# Properties predicted by machine learning for real and hypothetical materials (not first-principles results)

With ML-r2SCAN meta-GGA, we obtain for the a-SiO$_{2}$/a-HfO$_{2}$ interface with Mo–Tc oxide interlayer (cation ratio 50:50) (remark: a learned potential made the glass; this method failed a lab check; the HfO2 is largely crystalline) a threshold-voltage change (ΔV$_{TH}$) of -0.226 V. Calculations on the dilute limit of Pd doping in nickel (Fd$\bar{3}$m) with ML-r2SCAN meta-GGA yield an E$_{sol}$ relative to the pure solute element of 0.32 eV. Calculations on strontium zinc oxide (P4$_{1}$2$_{1}$2) with ML-r2SCAN+U and HSE06 yield an electronic part of the relative permittivity (ε$_{el}$) of 3.41. Calculations on Fe$_{2}$MoO$_{6}$ (P1) with ML-r2SCAN+U yield a K$_{0}$ of 86 GPa. Calculations on the (10$\bar{1}$) face of Ba$_{2}$VCl$_{6}$ (P2$_{1}$/c) with ML-r2SCAN+D4 yield an ionization potential (IP) of 4.65 eV. Calculations on amorphous Si14As7Sb5Se51S23 with ML-r2SCAN+D3 (remark: a learned potential made the glass) yield a predicted E$_{g}$ excluding tail states of 1.92 eV. Calculations on the (201) surface of GeAs2Se3 (P41212) with ML-r2SCAN+rVV10 yield a surface energy γ of 0.32 J m⁻². With ML-r2SCAN meta-GGA, we obtain for Ti$_{4}$Rh$_{2}$Zn$_{3}$ (C2/m) an enthalpy of formation of -0.46 eV per atom. With ML-r2SCAN meta-GGA, we obtain for ScFeSiIr$_{3}$ (P$\bar{6}$m2) an ω$_{p}$ of 3.50 eV. With ML-r2SCAN meta-GGA, we obtain for amorphous Sb$_{25}$Ge$_{16}$Se$_{59}$ (remark: a learned potential made the glass) a static dielectric constant of 18.4. Calculations on Pd5B2 on Ga2AsP(110) with ML-r2SCAN meta-GGA yield an areal energy density of the interface of 0.52 J m⁻². With ML-r2SCAN meta-GGA, we obtain for KCr$_{3}$N (P4/mmm) an elastic shear modulus of 30.0 GPa.